Estimated by a model fitted to DFT

Task: estimate the ML-hybrid DFT (HSE06) result for chlorine in an interstitial position complexed with vanadium in an interstitial position in c-Si.
Answer: pair binding energy for neutral pair from neutral constituents (positive = bound) 1.41 eV